# Properties predicted by machine learning

We ran ML-DFT-r2SCAN on Ir2YO6 [C2/m, No. 12] and found that its formation energy is -1.64 eV/atom. When Hf3Th7O20(001) surface [P-1, No. 2] is calculated with an ML model of the study of adsorption in HSE06 (starting from r2SCAN's structures), the adsorption energy of H by HSE06 is 1.22 eV.